# Predictions of a model fitted to DFT for real and hypothetical materials (not calculations)

| crystal | symmetry | theory | 12 component of the elastic stiffness tensor in Voigt notation [GPa] |
|---|---|---|---|
| Sn2CF6 | P-1 | ML-r2SCAN meta-GGA | 8 |
| Al<sub>12</sub>Pb intermetallic | I4/mmm | ML-r2SCAN meta-GGA | 55 |
| Mg<sub>2</sub>PdPtGa<sub>4</sub> intermetallic | Amm2 | ML-r2SCAN meta-GGA | 94 |
| CaPdSO<sub>6</sub> | P-31c | ML-r2SCAN meta-GGA | 112 |
| neodymium scandium oxide (Nd<sub>3</sub>ScO<sub>6</sub>) | Cmc2<sub>1</sub> | ML-r2SCAN meta-GGA | 84 |
| VCu<sub>3</sub>Au<sub>12</sub> intermetallic | P4/mmm | ML-r2SCAN meta-GGA | 140 |
| LaY<sub>2</sub>Cu intermetallic | P4/mmm | ML-r2SCAN meta-GGA | 22 |
| LaZnInGe4Rh3 | Cmcm | ML-r2SCAN meta-GGA | 80 |